Surrogate-model predictions

ML-predicted r2SCAN predicts that He atom at an interstitial site [0] in zinc-blende ZnTe has a migration enthalpy of 0.62 eV.
estimated DFT-HSE06 gives diffusion of interstitial vanadium in AlN (+3 charge state) a migration barrier of 2.1 eV.
ML-estimated r2SCAN predicts that vacancy-assisted I on N sites (with V_N) in charge state +3 in GaN (P63mc) (wurtzite) has a diffusion barrier of 3.99 eV.
ML-r2SCAN predicts that diffusing Br interstitials, q = -1 in Sc2O3 (Ia-3) (bixbyite) has a hopping barrier for long-range diffusion of 1.66 eV.
estimated r2SCAN gives migration of interstitial Ar in AlAs (F-43m) (zinc-blende, charge 0) a long-range migration barrier of 1.13 eV.
ML-predicted r2SCAN gives the -2 state of the S_P-V_P pair in InP (zinc-blende) a diffusion barrier of 2.28 eV.
ML-predicted r2SCAN predicts that substitutional Zn on the N sublattice diffusing with a N vacancy in ZrN (rock-salt) has a long-range migration barrier of 3.76 eV.
surrogate r2SCAN gives P_In–V_In pair carrying total charge -1 in In2O3 (bixbyite) a migration barrier of 2.82 eV.
surrogate HSE06 predicts that W atom at an interstitial site with charge +2 in Cu2O (cuprite) has a migration enthalpy of 0.98 eV.
ML-r2SCAN predicts that the +2 state of mobile interstitial Ta in LaAlO3 (rhombohedral) has a long-range migration barrier of 1.83 eV.
estimated r2SCAN gives As_i with charge +3 in TiO2 (rutile) a hopping barrier for long-range diffusion of 1.38 eV.
ML-estimated r2SCAN gives palladium migration by the interstitial mechanism in HfO2 (Pca21) (polar orthorhombic, charge +4) a migration energy of 3.03 eV.
ML-predicted HSE06 predicts that the Ta_Si–V_Si complex, q = 0 in 4H-SiC has an energy barrier for diffusion (excluding formation) of 5.36 eV.
estimated r2SCAN gives Cu migration by the vacancy mechanism in Ga2O3 (C2/m) (β-phase, on Ga's site, paired with a vacancy of Ga, charge -5) a migration barrier of 1.83 eV.
ML-estimated r2SCAN gives the Sb interstitial [+3] in Si3N4 (P63/m) (β-phase) an energy barrier for diffusion (excluding formation) of 0.4 eV.
ML-predicted r2SCAN predicts that interstitial As diffusion in MgO (Fm-3m) (rock-salt, charge +1) has a migration barrier of 1.08 eV.
estimated r2SCAN predicts that Nb(Si) diffusing via V(Si), q = 0 in silicon has a migration enthalpy of 2.05 eV.
ML-predicted r2SCAN predicts that Br in interstitial configuration in the +1 charge state in BAs (F-43m) (zinc-blende) has a migration energy of 1.6 eV.
surrogate r2SCAN gives diffusing Ga interstitials in the +1 charge state in orthorhombic YF3 a migration energy of 0.87 eV.
ML-predicted r2SCAN gives W on interstitial sites [+1] in SnO2 (rutile) an activation energy for migration of 1.16 eV.
ML-estimated HSE06 predicts that Br(i)(+1) in Y3Al5O12 (garnet) has a diffusion barrier of 1.18 eV.
ML-HSE06 predicts that Ti migration by the interstitial mechanism in BeO (P63mc) (wurtzite, charge +4) has an activation energy for migration of 2.28 eV.
ML-predicted r2SCAN gives substitutional C on the Se sublattice diffusing with a Se vacancy in charge state -2 in ZnSe (F-43m) (zinc-blende) a kinetic barrier to long-range diffusion of 2.28 eV.
surrogate r2SCAN gives Sn(Ca) diffusing via V(Ca) [0] in fluorite CaF2 a long-range migration barrier of 2.5 eV.